Cs4MgTi3Se8 (space group R-3m)
functional: ML-DFT (r2SCAN)
formation energy: -1.4 eV per atom

orthorhombic AlGe2Yb (space group Immm)
functional: ML-DFT (r2SCAN)
formation energy: -0.5 eV per atom

orthorhombic AsIn2Pd8 (space group Immm)
functional: ML-DFT (r2SCAN)
formation energy: -0.4 eV per atom

Ti3V4AsC (space group Amm2)
functional: ML-DFT (r2SCAN)
formation energy: -0.5 eV per atom

tetragonal CrO7SbSr3 (space group I4mm)
functional: ML-r2SCAN+U
formation energy: -2.7 eV per atom

rhombohedral Ac2AgPTe2 (space group R3m)
functional: ML-DFT (r2SCAN)
formation energy: -1.4 eV per atom

YAu2Ga3 (space group P21/m)
functional: ML-DFT (r2SCAN)
formation energy: -0.6 eV per atom

monoclinic CrH2Se4Tl (space group Pc)
functional: ML-r2SCAN+rVV10
formation energy: -0.3 eV per atom

cubic Cl6MnTl4 (space group Im-3m)
functional: ML-r2SCAN+rVV10
formation energy: -1.3 eV per atom

cubic Ni2SnW (space group Fm-3m)
functional: ML-DFT (r2SCAN)
formation energy: 0.2 eV per atom

monoclinic Ni2O12TaV4 (space group P2/m)
functional: ML-r2SCAN+U
formation energy: -2.3 eV per atom

orthorhombic Al2Hf2Y2Zr5 (space group Pmm2)
functional: ML-DFT (r2SCAN)
formation energy: -0.1 eV per atom